Surrogate-model predictions

Within estimated HSE06, the nitrogen-lithium pair (NO–LiHf) in monoclinic HfO2 (space group P21/c, monoclinic) is found to have a binding energy (positive if they attract) (Li_Hf(0) + N_O(+4) → Li_Hf–N_O(+4)) of 4.06 eV.